These calculated values have been blurred a little, so none is exact.

Approximate r²SCAN | the Ge/Si(110) heterojunction with Sn on an interfacial Ge or Si site (0.8×10¹⁴ atoms/cm²) | energy change on moving the impurity from bulk silicon to the interface | about 0.0 eV
In the approximate r²SCAN description of Si migration by the vacancy mechanism in AlN (P63mc, wurtzite, on Al's site, paired with a vacancy of Al, charge -2), the maximum saddle-point energy of jumps in which the solute moves is about 3.28 eV.
Entry for Br migration by the interstitial mechanism in SnO2 (P42/mnm, rutile, charge +1): approximate HSE06 [0 0 1] migration barrier = about 0.47 eV.
When C_i diffusion in ordered zinc-blende In0.5Ga0.5As (+2 charge state) is treated with approximate HSE06, the energy barrier for migration within the (0 0 1) plane is about 0.88 eV.
Note on P63/m Ti3Se4(10-10) on P-4m2 InGaAs2(100) [zincblende (110)] (remark: this method failed a lab check: a barrier's change between two metals on one substrate): hole Schottky barrier with approximate r2SCAN+rVV10 with HSE06 band edges is about 0.49 eV.
Result for Mo0.75W0.25S2 on MoSe2, approximate r2SCAN+rVV10 with HSE06 band edges level, conduction band discontinuity ΔEc (positive if higher in the top layer): about -0.26 eV.
Our approximate HSE06 estimate of the segregation energy E_seg from the Si0.5Ge0.5 interior for magnesium occupying Ge or Si lattice sites at the interface of Si0.5Ge0.5 on (001)-oriented silicon (1.69×10¹⁴ atoms/cm²) (remark: the alloy is an ordered stand-in) is about 0.06 eV.
